- YPd3 on AlGaAs2(110): ML-r2SCAN with HSE06 band edges (remark: this method failed a lab check) Φ_Bn 0.95 eV
- amorphous Zn45In41Sn14 oxide: ML-r2SCAN+rVV10 (remark: a learned potential made the glass) per-atom formation energy -1.68 eV/atom
- Ti6MnGe in P-6m2, (11-22) face: ML-r2SCAN WF 3.75 eV
- Zn2Ge2O5Br2 in I4/mmm: ML-r2SCAN+rVV10 average electron effective mass 0.31 m_0